Crystal & Space group & System & Functional & Remark & Result \\
\hline
In(SeH)Se & Pna21 & - & ML-r2SCAN & - & mh* 1.21 m₀ \\
amorphous Ti–Pb–Nb–O (18.8 at.% Ti, 14.6 at.% Pb, 4.1 at.% Nb and 62.5 at.% O) & - & - & ML-r2SCAN & a learned potential made the glass & static relative permittivity εr 27.4 \\
Mn₅SeS₄ & I4̄m2 & Se on the Mn site (Se_Mn) & ML-r2SCAN with HSE06 band edges & further charges may be stable & (+/0) thermodynamic transition level above the valence band edge 0.70 eV \\
Cu3Ni5Ge2As6 & P-4n2 & (001) surface & ML-RPBE & - & E_ads(H) from RPBE 0.10 eV \\
Nb₂WNi₉ & P4/mmm & - & ML-r2SCAN & - & formation enthalpy -0.12 eV/atom \\
CuSbMn & Pnma & neutral Cu vacancy (V_Cu), copper-rich environment & ML-r2SCAN & - & formation enthalpy -0.04 eV \\
Ca₇YCu₈O₁₆ & I4/mmm & - & ML-r2SCAN+U & - & bulk elastic modulus 136 GPa \\
SbH₃SO₄F₆ & P1̄ & - & ML-r2SCAN+rVV10 & - & CBM effective mass 1.07 m₀ \\
CuAu(101) on HfSi(210) (FeB structure) & - & - & ML-r2SCAN+rVV10 & this method failed a lab check & W_sep 2.72 J/m2 \\
HfSr₂ & I4/mmm & - & ML-r2SCAN & - & shear modulus G 12.6 GPa \\
CdZnInOF₅ & Pc & - & ML-r2SCAN and r2SCAN+rVV10 & - & εs 9.0 \\
C12H16BaCs2N12O16 & C2/m & - & ML-HSE06 & - & estimated bandgap 6.37 eV \\